Neural-network predictions (not calculations).

With ML-HSE06+D3, we obtain for a neutral S vacancy in TiRuS3 (space group Pna21) (S-rich) an E_f of 2.95 eV.

Calculations on the neutral Zn vacancy in tetragonal Zn₅P₂Te₂ (space group P4̄m2) (Zn-rich conditions) with ML-r2SCAN+rVV10 yield an E_f of 0.77 eV.

With ML-r2SCAN, we obtain for the neutral Pt vacancy in rhombohedral La₄Pt₃Cu (space group R3̄m) (Pt-rich conditions) an E_f of 2.43 eV.

With ML-r2SCAN, we obtain for a neutral Al vacancy in Al4SnS7 (space group Pmn21) (Al-rich) an E_f of 5.46 eV.

Calculations on the neutral N vacancy in cubic HfZr₂N₄ (space group Fd3̄m) (N-rich conditions) with ML-r2SCAN yield an E_f of 3.17 eV.

Calculations on the neutral Ru vacancy in orthorhombic ScRu₂GaC (space group Cmcm) (Ru-rich conditions) with ML-r2SCAN yield an E_f of 1.61 eV.

With ML-r2SCAN, we obtain for a neutral N vacancy in Li2HfN2 (space group P-3m1) (N-rich) an E_f of 4.68 eV.

Calculations on the neutral Au vacancy in cubic Au₄Ga (space group P2₁3) (Au-rich conditions) with ML-r2SCAN yield an E_f of 0.28 eV.

Calculations on a neutral Mg vacancy in Mg2Ag5Ga5 (space group C2/m) (Mg-rich) with ML-r2SCAN yield an E_f of 0.72 eV.

Calculations on the neutral Rh vacancy in monoclinic Mg₂Ag₅Rh₅ (space group C2/m) (Rh-rich conditions) with ML-r2SCAN+rVV10 yield an E_f of 0.85 eV.

Calculations on the neutral Ga vacancy in monoclinic Sr₂LaZn₈Ga₃ (space group C2/m) (Ga-rich conditions) with ML-r2SCAN yield an E_f of 1.39 eV.

Calculations on the neutral N vacancy in hexagonal LuHgZr₂N₂ (space group P6₃/mmc) (N-rich conditions) with ML-r2SCAN yield an E_f of 4.56 eV.

With ML-r2SCAN, we obtain for the neutral Al vacancy in rhombohedral Bi₂AlTe (space group R3̄m) (Al-rich conditions) an E_f of 0.10 eV.

With ML-r2SCAN, we obtain for the neutral Y vacancy in rhombohedral NaYO₂ (space group R3̄m) (Y-rich conditions) an E_f of 13.85 eV.

With ML-r2SCAN+rVV10, we obtain for the neutral Sb vacancy in tetragonal BaAu₂Sb₂ (space group P4/nmm) (Sb-rich conditions) an E_f of 0.74 eV.

Calculations on the neutral O vacancy in monoclinic InV₃O₉ (space group P2₁/m) (O-rich conditions) with ML-r2SCAN+U yield an E_f of 2.58 eV.